Note: every value here is a machine-learned estimate of the named method's result; none was calculated or measured. Some random noise has been added.

Estimated r2SCAN+rVV10 impurity-modified work of separation for W(110) on SiO2(111) (α-cristobalite structure) with a sheet density of 9.5e14 Cl atoms per cm² trapped beneath the film (remark: this method failed a lab check: a work of adhesion's change between two substrates): 0.34 J/m2.
Applied to an interstitial B atom at the boundary between Si(110) and a film of GdSi (remark: an idealized interface), estimated r2SCAN gives the segregation energy (negative when the best interface site is more stable than a site inside the semiconductor) as -3.9 eV.
Density functional theory with estimated HSE06 puts the pairwise binding energy for the Co_i defect and an extra Au atom between lattice sites in adjacent positions in the HfZrO4 lattice (remark: all defects neutral) at 3.3 eV.
Density functional theory with estimated HSE06 puts the neutral-pair binding energy for the centre in zinc-blende ZnSe resulting from the capture of interstitial B by a vacant Zn site at about 5.0 eV.
Estimated HSE06 predicts the pair stabilization energy (energy saved by combining two neutral defects into a neutral complex) for one O atom in an interstitial position and a single O interstitial side by side in zinc-blende ZnSe to be 1.53 eV.
If estimated r2SCAN is used for In at a site normally held by Si at the Si(001) face beneath a layer of amorphous Al2Hf2O7 (remark: an idealized interface; a learned potential made the glass), the resulting interfacial dopant segregation energy is -0.16 eV.
In this work, the relaxed adhesion energy (work per area to split the interface, minimized over which surface keeps the impurity) for Au(111)/Ti-ended Ti2SC(0001) (211 MAX structure) with S at an areal density of 6.5 nm^-2 between film and substrate (remark: not checked against measurements) at the estimated r2SCAN level is about 0.25 J/m².
Evaluating the segregation energy for N on the Si sublattice at the Ni/Si(001) interface (remark: an idealized interface) with estimated r2SCAN gives about -2.3 eV.
The predicted defect binding energy (pair and separate parts all uncharged, positive means bound) for Cr at a site normally held by Si immediately neighbouring the Sr-on-Ge substitution in SiGe, ordered as zinc blende (the real alloy is random), using estimated HSE06, is about 2.3 eV.
Entry for substitutional Te on the Si site at the plane of contact between Pd and Si(110) (remark: an idealized interface): estimated r2SCAN segregation energy (dopant energy at the best interface site minus that inside the semiconductor) = about -1.8 eV.
